Surrogate-model predictions

According to surrogate HSE06, the Hf_Zr-Se_O complex in monoclinic ZrO2 (P21/c) (remark: shallow levels aren't counted) has a +4/+2 level relative to the VBM of 0.91 eV.

According to estimated HSE06, an extra F atom between lattice sites adjacent to Co on the Si sublattice in 4H-SiC (remark: shallow levels aren't counted) has a ε(-2/-3) referenced to the valence band edge of 2.65 eV.

According to ML-estimated HSE06, a complex of chlorine in place of one oxygen atom and a beryllium atom at an interstitial site in θ-Al2O3 (remark: shallow levels aren't counted) has a +1/-1 ionization level above the VBM of 6.23 eV.

According to estimated HSE06, a single Al atom replacing Si paired with a single N interstitial at nearest-neighbour distance in quartz (SiO2) (P3221) (remark: shallow levels aren't counted) has a ε(0/-1) above the valence band maximum of 4.2 eV.

At the estimated HSE06 level, the first-neighbour pair formed by interstitial Li and substitutional Te on the O site in monoclinic HfO2 (P21/c) (remark: shallow levels aren't counted) shows a ε(+7/+5) − E_V of 0.68 eV.